The numbers that follow are not calculations or measurements: all are machine-learned estimates of what the specified method would give. Some random noise has been added.

Next is Fe(110) deposited over 2.3e14 S atoms per square centimetre on fluorite-type SrF2(111) (remark: this method failed a lab check: a work of adhesion's change between two substrates), where ML-r2SCAN+rVV10 puts the relaxed separation work (lower of the values for leaving the impurity on the film or on the substrate) at 0.32 J/m2.
Modelling Cu(111) in contact with B-ended TaB2(0001) (aluminium diboride structure) across an interface containing an amount of P equivalent to 0.38 ML (remark: this method has passed no lab check, and failed one on pairs that react) with ML-r2SCAN+rVV10, one finds that the relaxed separation work (lower of the values for leaving the impurity on the film or on the substrate) is 1.6 J/m2.
For the work of separation (relaxed separated slabs minus the joined interface, per unit area, with the impurity on its preferred side) for a layer of Ir(111) on a substrate of rock salt-type KCl(001) with C at 0.80 monolayer coverage sandwiched between them (remark: this method failed a lab check: a work of adhesion's change between two substrates), the ML-r2SCAN+rVV10 value is 0.44 J/m².
For Re(0001) deposited over 3.8 N atoms per square nanometre on TaN-ended ε-TaN-type TaN(11-21) (remark: not checked against measurements), ML-r2SCAN gives the relaxed work of separation (impurity left on the energetically preferred surface) as about 3.3 J/m².
Based on ML-r2SCAN+rVV10, the relaxed separation work for Cu(111) on B2O3(01-11) (trigonal boria structure) with 6.4 atoms of N per square nanometre between them (remark: this method failed a lab check: a work of adhesion's change between two substrates) is estimated at 0.3 J/m².
ML-r2SCAN predicts the relaxed work of separation (cost per unit area of detaching the film, with the impurity on the more favourable face) for the Au(111)-on-B-ended rhenium diboride-type ReB2(0001) interface carrying S at 0.86 monolayer coverage (remark: not checked against measurements) to be 0.0 J/m².
Entry for In(101) bonded to SrO(001) (rock salt structure) with F at a coverage of 0.31 ML in between (remark: this method failed a lab check: a work of adhesion's change between two substrates): ML-r2SCAN+rVV10 interfacial work of separation = about 1.04 J/m2.
Next is Sb(0001) on AlN(11-20) (wurtzite structure) with 8.4e14 N atoms per square centimetre where the two meet (remark: this method failed its lab check), where ML-r2SCAN+rVV10 puts the film-substrate work of separation (including relaxation, with the impurity remaining on the surface where it is more stable) at about 0.6 J/m².
Modelling Mo(110) in contact with Mo-ended Mo2B(001) (CuAl2 structure) across an interface containing 8.2e14 B atoms per square centimetre (remark: not checked against measurements) with ML-r2SCAN, one finds that the work of adhesion (energy per area to part the interface into relaxed surfaces, leaving the impurity where the energy is lower) is 4.88 J/m2.
This section concerns an interface holding 4.9e14 atoms/cm² of N between V(110) and fluorite-type NiSi2(110) (remark: this method has passed no lab check, and failed one on pairs that react), whose relaxed interfacial work of separation in ML-r2SCAN+rVV10 is 2.96 J/m2.
For a system consisting of the Ru(0001)-on-tugarinovite-type MoO2(-101) interface carrying 3.7 atoms/nm² of Cl (remark: this method has passed no lab check, and failed one on pairs that react), the ML-r2SCAN+rVV10 interfacial work of separation is 1.0 J/m².
Evaluating the relaxed work of separation (impurity left on the energetically preferred surface) for an interface holding Ti at 2.5 atoms per nm² between Li(110) and B-ended TiB2(0001) (aluminium diboride structure) (remark: not checked against measurements) with ML-r2SCAN gives 3.3 J/m².
